Estimated by a model fitted to DFT

Calculations on C-site W with an adjacent C vacancy with charge -2 in SiC (4H) with surrogate HSE06 yield a migration enthalpy of 4.13 eV. With ML-predicted r2SCAN, we obtain for substitutional Y on the Zn sublattice diffusing with a Zn vacancy with charge -1 in ZnTe (zinc-blende) a migration energy of 1.53 eV. With surrogate r2SCAN, we obtain for As_O bound to a nearest-neighbour O vacancy, q = +1 in monoclinic ZrO2 a migration barrier of 2.61 eV. Calculations on Mn on interstitial sites with charge +1 in wurtzite ZnO with ML-estimated r2SCAN yield a migration enthalpy of 0.72 eV. With estimated r2SCAN, we obtain for the Ta_Zn-V_Zn pair, q = -1 in ZnSe (zinc-blende) a kinetic barrier to long-range diffusion of 1.68 eV. With ML-predicted r2SCAN, we obtain for Sn(i), q = +4 in LaAlO3 (R-3c) (rhombohedral) a hopping barrier for long-range diffusion of 2.2 eV. Calculations on Ti_B–V_B pair, q = -4 in BAs (zinc-blende) with ML-HSE06 yield an energy barrier for diffusion (excluding formation) of 3.82 eV. Calculations on Sn substituting C and migrating via a C vacancy in TaC (Fm-3m) (rock-salt) with estimated r2SCAN yield a migration barrier of 4.84 eV. With estimated HSE06, we obtain for P_i [+3] in GaAs (F-43m) (zinc-blende) a rate-limiting migration barrier of 1.26 eV. Calculations on W in interstitial configuration, q = +4 in rutile TiO2 with ML-r2SCAN yield a hopping barrier for long-range diffusion of 1.63 eV. With ML-estimated r2SCAN, we obtain for titanium migration by the vacancy mechanism in ZnS (F-43m) (zinc-blende, on Zn's site, paired with a vacancy of Zn, charge -1) a long-range migration barrier of 1.52 eV. Calculations on vacancy-mediated Fe diffusion in Si (Fd-3m) (diamond-cubic, on Si's site, paired with a vacancy of Si, charge -1) with ML-r2SCAN yield a migration barrier of 1.31 eV.